At the ML-r2SCAN level, the (01-18) surface of MoO3 (R3m) shows an ionization potential of 8.37 eV.
According to ML-r2SCAN, the (101) facet of triclinic SrGaAlGeAs4 (P-1, No. 2) has a surface energy of 0.58 J/m².